film of Ta(110) on β-gallia-structured Ga2O3(010) by ML-r²SCAN+rVV10 with HSE06 band edges -> barrier height ΦBn 0.5 eV